Properties predicted by machine learning for possibly hypothetical materials (not calculations):

compound; method; specific interfacial energy [J/m²]
GaN (10-10) with a TiAl overlayer; ML-DFT (r2SCAN); -0.27
YAu on CdZnTe2(001); ML-DFT (r2SCAN); -0.44
c-BN (001) with an Au₂Pb overlayer; ML-DFT (r2SCAN); 4.87
HfSn on c-BN(001); ML-DFT (r2SCAN); 2.41